Neural-network predictions for real and hypothetical materials:

At the ML-r2SCAN+rVV10 with HSE06 band edges level, Ni₂Si(001) (Pnma)/Fe₃Al₂Si₃(001) (P1̄) (remark: this method failed a lab check) shows an electron injection barrier of 0.88 eV.

According to ML-r2SCAN+rVV10 with HSE06 band edges, PtCoO₂(011̄2) (R3̄m)/GeSe(001) (Pnma) (remark: this method failed a lab check) has an electron injection barrier of 0.89 eV.

At the ML-r2SCAN+rVV10 with HSE06 band edges level, Co₂B(101) (I4/mcm)/SrS(100) (Fm3̄m) (remark: this method failed a lab check) shows an electron injection barrier of 1.02 eV.

At the ML-r2SCAN+rVV10 with HSE06 band edges level, Zr₂InN(0001) (P6₃/mmc)/BaO₂(001) (I4/mmm) (remark: this method failed a lab check) shows an electron injection barrier of 2.26 eV.